Surrogate-model predictions for possibly hypothetical materials (not calculations)

## amorphous Al$_{0.7}$Y$_{0.3}$O$_{1.5}$–3C-SiC interface
ML-r2SCAN with hybrid band edges results
remark: a learned potential made the glass; this method failed a lab check
CBO (Al$_{0.7}$Y$_{0.3}$O$_{1.5}$ − 3C-SiC): 2.71 eV

## amorphous Hf$_{0.8}$Pr$_{0.2}$O$_{1.16}$N$_{0.5}$–GaAs interface
ML-r2SCAN with hybrid band edges results
remark: a learned potential made the glass; this method failed a lab check; 4f levels left out
CBO (Hf$_{0.8}$Pr$_{0.2}$O$_{1.16}$N$_{0.5}$ − GaAs): 1.47 eV

## amorphous Zr$_{0.9}$Hf$_{0.1}$O$_{1.71}$Ga$_{0.19}$–AlGaAs$_{2}$ interface
ML-r2SCAN with hybrid band edges results
remark: a learned potential made the glass; this method failed a lab check
CBO (Zr$_{0.9}$Hf$_{0.1}$O$_{1.71}$Ga$_{0.19}$ − AlGaAs$_{2}$): 0.82 eV

## amorphous Y$_{0.6}$B$_{0.4}$O$_{1.5}$–ML MoS$_{2}$ interface
ML-r2SCAN with hybrid band edges results
remark: a learned potential made the glass; this method failed a lab check
CBO (Y$_{0.6}$B$_{0.4}$O$_{1.5}$ − MoS$_{2}$): 3.43 eV

## amorphous TaO$_{1.82}$N$_{0.45}$–GaN interface
ML-r2SCAN with hybrid band edges results
remark: a learned potential made the glass; this method failed a lab check
CBO (Ta$_{1}$O$_{1.82}$N$_{0.45}$ − GaN): 0.81 eV

## amorphous Ba$_{2}$V$_{2}$O$_{7}$–GaN interface
ML-r2SCAN with hybrid band edges results
remark: a learned potential made the glass; this method failed a lab check
CBO (Ba$_{2}$V$_{2}$O$_{7}$ − GaN): 1.55 eV

## amorphous NbTaO$_{5}$–InGaAs$_{2}$ interface
ML-r2SCAN with hybrid band edges results
remark: a learned potential made the glass; this method failed a lab check
CBO (NbTaO$_{5}$ − InGaAs$_{2}$): 1.60 eV

## amorphous Zr$_{0.7}$La$_{0.3}$O$_{1.13}$N$_{0.48}$–Ga$_{2}$AsSb interface
ML-r2SCAN with hybrid band edges results
remark: a learned potential made the glass; this method failed a lab check
CBO (Zr$_{0.7}$La$_{0.3}$O$_{1.13}$N$_{0.48}$ − Ga$_{2}$AsSb): 1.68 eV

## amorphous Mg$_{0.7}$Al$_{0.3}$O$_{1.59}$N$_{0.18}$–ML MoS$_{2}$ interface
ML-r2SCAN with hybrid band edges results
remark: a learned potential made the glass; this method failed a lab check
CBO (Mg$_{0.7}$Al$_{0.3}$O$_{1.59}$N$_{0.18}$ − MoS$_{2}$): 2.72 eV

## amorphous Hf2La2O7 on monolayer MoS2
ML-r2SCAN with hybrid band edges results
remark: a learned potential made the glass; this method failed a lab check
CBO (Hf$_{2}$La$_{2}$O$_{7}$ − MoS$_{2}$): 3.43 eV

## amorphous Tb$_{0.9}$Sm$_{0.1}$O$_{1.5}$–GaN interface
ML-r2SCAN with hybrid band edges results
remark: a learned potential made the glass; this method failed a lab check; 4f levels left out
CBO (Tb$_{0.9}$Sm$_{0.1}$O$_{1.5}$ − GaN): 1.22 eV

## amorphous Y$_{0.7}$Ti$_{0.3}$O$_{1.65}$–GaN interface
ML-r2SCAN with hybrid band edges results
remark: a learned potential made the glass; this method failed a lab check
CBO (Y$_{0.7}$Ti$_{0.3}$O$_{1.65}$ − GaN): 1.31 eV